Estimated by a model fitted to DFT

[ML-predicted HSE06] α-Al2O3 [R-3c], complex of Cd in place of one Al atom and a F atom at an interstitial site: binding energy for all-neutral constituents = 0.78 eV
[estimated HSE06] 2H-MoS2 [P63/mmc], Lu on Mo's site next to Mg on Mo's site: fixed-charge binding energy (q = -1) = 0.75 eV
[ML-HSE06] wurtzite AlN, 1NN complex of an interstitial Mn atom with Fe on the Al sublattice (remark: shallow levels aren't counted): +2/+1 level, VBM-referenced = 1.67 eV
[ML-estimated HSE06] cubic Y2O3 [Ia-3], complex of zinc substituting for yttrium and zirconium substituting for yttrium (remark: shallow levels aren't counted): -2/-3 thermodynamic level (from VBM) = 5.6 eV